Machine-learning estimates for materials that may not exist:

## TaVO5 (space group P21/c), Zr on Ta's site, in the growth that favours it most
ML-r2SCAN with HSE06 band edges results
remark: further charges may be stable
E_form (E_F at midgap): 1.04 eV

## ZnBi2Se4 bilayer
ML-r2SCAN+rVV10 results
remark: this method failed a lab check
work of separation: 0.315 J m⁻²

## glassy Zn0.67In0.19Ga0.14O1.165
ML-r2SCAN meta-GGA results
remark: a learned potential made the glass
static k value: 13.1

## Al0.6875Ga0.3125As0.125P0.875/Al0.3125Ga0.6875P on InAs0.5P0.5(001)
ML-HSE06 + SOC results
remark: this method failed a lab check
valence-band offset (first layer minus the second layer): -0.16 eV

## glassy Ta0.52Lu0.48O2.02
ML-r2SCAN with HSE06's shift results
remark: a learned potential made the glass; this method failed a lab check
estimated optical gap E_opt from Tauc extrapolation: 4.90 eV

## amorphous SiO2/HfO2 with an oxide layer of 75% Tc and 25% Ag
ML-r2SCAN meta-GGA results
remark: a learned potential made the glass; this method failed a lab check; the HfO2 is largely crystalline
threshold voltage shift ΔV_th: -0.436 V

## Ra4In6O13 (space group Iba2), Ra and In on each other's sites, charge: 0
ML-r2SCAN meta-GGA results
formation energy of a pair of neighbouring anti-site defects: 1.89 eV

## TiV2N3 (space group P63/mcm), H interstitial defect
an ML model of the study of a defect (r2SCAN, against HSE06's band edges) results
remark: further charges may be stable
energy of formation of the defect with the Fermi energy at the gap centre, in the growth limit that favours it: 2.01 eV

## P212121 BaSiO3(001) on P-3m1 HfSe2(0001)
ML-r2SCAN+rVV10 with HSE06 band edges results
valence-band offset (film minus the substrate): -0.80 eV

## BiCuNb2O7F (space group P4/mmm)
ML-r2SCAN meta-GGA results
effective mass of a hole (m*_h): 1.84 m_e

## LaZnAl (space group Pnma)
ML-r2SCAN meta-GGA results
plasma energy: 2.13 eV

## niobium trisulfide (NbS3) (space group P21/c), Cl substitutional on S, at the chemical potential limit most favorable to the defect
ML-r2SCAN+rVV10 with HSE06 band edges results
remark: further charges may be stable
E_form (E_F at midgap): 1.10 eV

## MgGaAlTe4 (space group I-4)
ML-r2SCAN+rVV10 results
effective mass of a hole (m*_h): 0.74 m_e

## Mg4SrO5 (space group I4/m)
ML-r2SCAN+rVV10, without spin-orbit coupling, averaged at 300 K, over all directions results
avg. m_h*: 1.77 m_e

## SbPTe (space group Pnma), (100) surface
ML-r2SCAN meta-GGA results
surface energy σ: 0.10 J m⁻²

## Mg3Fe2O7 (space group Cmc21)
ML-r2SCAN+U results
remark: without LO-TO splitting
top zone-centre optical mode: 665 cm-1